Predictions of a model fitted to DFT for real and hypothetical materials (not first-principles results):

At the ML-r2SCAN meta-GGA level, LiSr2AgB2Se6 (P21/c) shows a predicted least direct gap of 2.18 eV.

According to ML-r2SCAN+rVV10, amorphous Si33.1B5.8O33.6N27.5 (remark: a learned potential made the glass) has a mean coordination of the cations of 3.82.

According to ML-r2SCAN and HSE06, Ba3GdRuO6 (R-3c) has a strongest infrared line's intensity of 2243 km/mol.

According to ML-r2SCAN+U+rVV10, Rb2Mn3CuI5Br7 (I4/mmm) has an absorption of a small sphere in water (700 to 1350 nm) of 14.0 μm²/μm³.

At the ML-r2SCAN+rVV10 shifted to the HSE06 gap level, RbLa2AgS4 (Cmcm) shows an onset of direct absorption at 10 per μm of 3.53 eV.

According to ML-r2SCAN shifted to the HSE06 gap, K4CdCuF16 (I422) has an efficiency of an ideal solar cell 0.5 μm thick by direct absorption of 9.4 %.

According to ML-r2SCAN meta-GGA, PtTaO4 (Imm2) has a predicted least direct gap of 0.65 eV.

At the ML-r2SCANh, of the electrons alone, at long wavelengths level, Ca6TaAl3Si3O19 (P-1) shows a birefringence of 0.023.

At the ML-r2SCAN meta-GGA level, PaZn2In (P4/mmm) shows a daylight through a 10 nm film of 20.8 %.

At the ML-r2SCAN+rVV10 level, Ag2MgGeTe4 (I-4) shows a vibrational free energy (100 K) of 12.5 meV/atom.

According to ML-r2SCAN meta-GGA, ZrPd12Sn3 (P4/mmm) has a Young's modulus of 178 GPa.

According to ML-r2SCAN+rVV10 with HSE06 band edges, I-42m Ag2BaGeS4(100) on I41/a SrAu2O4(112) has a conduction offset (film less substrate) of 0.03 eV.

At the ML-r2SCAN meta-GGA level, Mg2Zn2GaP2N7 (P-6) shows an elastic constant (C11) of 317 GPa.

According to ML-r2SCAN meta-GGA, Sc4LaAs2 (Cmcm) has a permittivity at 633 nm (ε2) of 11.8.

At the ML-r2SCAN meta-GGA level, AgGaSi5 (P4/nmm) shows a lowest plasma frequency of 2.06 eV.

At the ML-r2SCAN meta-GGA level, La3NO2 (P-3m1) shows an interband ε2 (2 eV) of 0.87.

At the ML-r2SCAN meta-GGA level, Bi3GeO7 (C2221) shows a density of 9.09 g/cm³.

According to ML-r2SCAN meta-GGA, CaSmCuZn (Amm2) (remark: probably metallic, and in good metals electrons carry most of the heat) has a minimum lattice thermal conductivity of 0.451 W/(m K).

According to ML-r2SCAN+rVV10 shifted to the HSE06 gap, RbBiCu2Cl6 (R-3) has a refractive index at 589 nm (along c) of 1.79.

At the ML-r2SCAN+U level, SrFe3(PC4)3 (Imma) shows a hole density of states mass of 3.20 m_e.

According to ML-r2SCAN with spin–orbit coupling, Zn3B2MoO9 (P-3m1) has a r2SCAN gap with the coupling of 2.19 eV.

According to ML-r2SCAN meta-GGA, La13Zr3Co8Ag3Ge6 (I-4m2) has a unscreened plasma energy of free electrons of 1.56 eV.

According to ML-r2SCAN meta-GGA, Be4FeSi2GeIr4 (P3m1) has a density of 11.5 g/cm³.

At the ML-HSE06 with spin–orbit coupling level, Zn0.6875Mg0.3125Se/Al0.625Ga0.375As0.8125P0.1875, coherently strained to (001)-oriented GaAs shows a predicted first layer's gap of 2.56 eV.

According to ML-HSE06 with spin–orbit coupling, In0.25Al0.75P/GaAs0.4375P0.5625, coherently strained to (110)-oriented GaP has a predicted second layer's gap of 1.68 eV.

According to ML-r2SCAN meta-GGA, Ba2HfZrN4 (P-1) has a strongest infrared line's intensity of 2906 km/mol.

At the ML-r2SCAN meta-GGA level, TlAsO3 (C2/c) (temperature: 300 K) shows a four phonon percent of heat carrying phonons scattering of 24.0.

According to ML-r2SCAN shifted to the HSE06 gap, NaLiTiS3 (Fmmm) has a direct absorption at 589 nm of 7.4 per μm.

According to ML-r2SCAN meta-GGA, LaMnCo2 (Cmcm) has a magnetisation of 0.374 T.

According to ML-r2SCAN with spin–orbit coupling, Mg3V6Zn3Bi2O24 (R3m) has a conduction spin splitting coefficient α of 0.1385 eV Å.

At the ML-r2SCAN meta-GGA level, Sc2Co4Zr3As (P4mm) shows a magnetisation of 0.071 T.

According to ML-HSE06 hybrid DFT, LaTeO3(TaO3) (Cmce) has a predicted band gap with spin-orbit coupling of 4.59 eV.